A fitted model's guesses for possibly hypothetical materials.

Formula & Theory & Remark & Work of separation [J/m²] \\
\hline
Pb(001) deposited on TaN-ended Ta$_{2}$N($\bar{1}$2$\bar{1}$1) & ML-r2SCAN+rVV10 & this method failed a lab check & 1.86 \\
Sb(0001) on ZrSiO4(100) (zircon structure) & ML-r2SCAN+rVV10 & this method failed a lab check & 0.35 \\
Cd(0001) deposited on LaOBr(001) & ML-r2SCAN+rVV10 & this method failed a lab check & 0.27 \\
Pb(111) deposited on NbC(001) & ML-r2SCAN+rVV10 & this method failed a lab check & 1.01 \\
Sn(100) deposited on Ga-ended Ti$_{2}$GaC(0001) & ML-r2SCAN+rVV10 & this method failed a lab check & 1.47 \\
Pt(001) deposited on Ti-ended Ti$_{5}$Si$_{3}$(0001) & ML-r2SCAN+rVV10 & this method failed a lab check & 5.41 \\
Nb(110) deposited on Zr-ended SrZrO$_{3}$(010) & ML-r2SCAN+rVV10 & this method failed a lab check & 1.81 \\
Be(0001) on LiYF4(112) (scheelite structure) & ML-r2SCAN+rVV10 & this method failed a lab check & 0.37 \\
Sc(0001) deposited on Al-ended V$_{2}$AlC(0001) & ML-r2SCAN+rVV10 & this method failed a lab check & 3.13 \\
Sb(0001) on Si-ended V3Si(111) (A15 structure) & ML-r2SCAN+rVV10 & this method failed a lab check & 1.90 \\
Ag(111) on NaF(110) (rock salt structure) & ML-r2SCAN+rVV10 & this method failed a lab check & 0.48 \\
Zr(0001) deposited on YF$_{3}$(010) & ML-r2SCAN+rVV10 & this method failed a lab check & 0.89 \\